# Output of a DFT surrogate for real and hypothetical materials (not first-principles results)

MgCd2Se2S (Cmc21), copper incorporated on the magnesium sublattice, under the most favorable growth conditions for the defect | ML-r2SCAN+rVV10 with HSE06 band edges (remark: further charges may be stable) | E_form (EF at midgap): 0.48 eV
InGa3O6 (Cm), fluorine incorporated on the oxygen sublattice | an ML model of the study of a defect (r2SCAN, against HSE06's band edges) (remark: further charges may be stable) | defect formation energy for a midgap Fermi level, minimized over the allowed atomic chemical potentials: -1.31 eV
Bi2TeSe2 (R-3m), F on Se's site, in the growth that favours it most | ML-r2SCAN+rVV10 with HSE06 band edges (remark: further charges may be stable) | E_form (EF at midgap): 0.53 eV
La3AlO6 (Cmc21), interstitial lithium atom, under the most favorable growth conditions for the defect | ML-r2SCAN with HSE06 band edges (remark: further charges may be stable) | E_form (EF at midgap): -0.26 eV
CuScO2 (R-3m), Cu vacancy, in the growth that favours it most | ML-r2SCAN with HSE06 band edges (remark: further charges may be stable) | E_form (EF at midgap): 0.18 eV
Li2Tl2SeS3 (C2), promethium incorporated on the lithium sublattice | an ML model of the study of a defect (r2SCAN, against HSE06's band edges) (remark: further charges may be stable) | defect formation energy for a midgap Fermi level, minimized over the allowed atomic chemical potentials: 1.37 eV
Y2S3 (Pnma), Mg on Y's site, in the growth that favours it most | ML-r2SCAN with HSE06 band edges (remark: further charges may be stable) | E_form (EF at midgap): 1.03 eV
Ca4Ti6SeO18 (R-3m), niobium incorporated on the titanium sublattice | an ML model of the study of a defect (r2SCAN, against HSE06's band edges, with one trapped carrier's self-interaction removed) (remark: further charges may be stable) | defect formation energy for a midgap Fermi level, minimized over the allowed atomic chemical potentials: 0.71 eV
BaLaAuSeS2 (Cmcm), arsenic incorporated on the selenium sublattice, under the most favorable growth conditions for the defect | ML-r2SCAN+rVV10 with HSE06 band edges (remark: further charges may be stable) | E_form (EF at midgap): 1.36 eV
Mn2VS3 (Immm), antisite sulfur on the manganese sublattice, under the most favorable growth conditions for the defect | ML-r2SCAN+rVV10 with HSE06 band edges (remark: further charges may be stable) | E_form (EF at midgap): 2.04 eV
KNa2GaO3 (Pmmn), thulium incorporated on the potassium sublattice, under the most favorable growth conditions for the defect | ML-r2SCAN with HSE06 band edges (remark: further charges may be stable) | E_form (EF at midgap): 0.90 eV
NaCa2Si3O8(OH) (P-1), antisite calcium on the sodium sublattice, under the most favorable growth conditions for the defect | ML-r2SCAN with HSE06 band edges (remark: further charges may be stable) | E_form (EF at midgap): 0.88 eV
Cu2InAlTe4 (I-42m), niobium incorporated on the indium sublattice, under the most favorable growth conditions for the defect | ML-r2SCAN+rVV10 with HSE06 band edges (remark: further charges may be stable) | E_form (EF at midgap): 1.67 eV
NaPrO2 (P21/c), antisite praseodymium on the sodium sublattice, under the most favorable growth conditions for the defect | ML-r2SCAN with HSE06 band edges (remark: further charges may be stable) | E_form (EF at midgap): -1.28 eV
BaLaAlHfO6 (R3), interstitial sodium atom | an ML model of the study of a defect (r2SCAN, against HSE06's band edges) (remark: further charges may be stable) | defect formation energy for a midgap Fermi level, minimized over the allowed atomic chemical potentials: 2.88 eV
SrLaMgTaO6 (Pc), lithium incorporated on the strontium sublattice, under the most favorable growth conditions for the defect | ML-r2SCAN with HSE06 band edges (remark: further charges may be stable) | E_form (EF at midgap): 0.32 eV
CdTe (P6422), Sc on Cd's site, in the growth that favours it most | ML-r2SCAN+rVV10 with HSE06 band edges (remark: further charges may be stable) | E_form (EF at midgap): 0.25 eV
Al2Si2O7 (C2/c), iron incorporated on the oxygen sublattice, under the most favorable growth conditions for the defect | ML-r2SCAN with HSE06 band edges (remark: further charges may be stable) | E_form (EF at midgap): 3.25 eV
Na5WSbSe8 (Fdd2), native antimony interstitial, under the most favorable growth conditions for the defect | ML-r2SCAN+rVV10 with HSE06 band edges (remark: further charges may be stable) | E_form (EF at midgap): 1.50 eV
orthorhombic Tb2TiO5, vanadium incorporated on the titanium sublattice | an ML model of the study of a defect (r2SCAN, against HSE06's band edges, with one trapped carrier's self-interaction removed) (remark: further charges may be stable) | defect formation energy for a midgap Fermi level, minimized over the allowed atomic chemical potentials: -0.24 eV
NaP4N7 (Pnma), zinc incorporated on the nitrogen sublattice | an ML model of the study of a defect (r2SCAN, against HSE06's band edges) (remark: further charges may be stable) | defect formation energy for a midgap Fermi level, minimized over the allowed atomic chemical potentials: 4.36 eV
ZnInGaO4 (R3m), chromium incorporated on the gallium sublattice, under the most favorable growth conditions for the defect | ML-r2SCAN with HSE06 band edges (remark: further charges may be stable) | E_form (EF at midgap): 0.00 eV
ScInSe2 (R-3m), chlorine incorporated on the selenium sublattice | an ML model of the study of a defect (r2SCAN+rVV10, against HSE06's band edges) (remark: further charges may be stable) | defect formation energy for a midgap Fermi level, minimized over the allowed atomic chemical potentials: 1.02 eV
Zn3GeS4 (Pbcn), nitrogen incorporated on the sulfur sublattice, under the most favorable growth conditions for the defect | ML-r2SCAN+rVV10 with HSE06 band edges (remark: further charges may be stable) | E_form (EF at midgap): 1.60 eV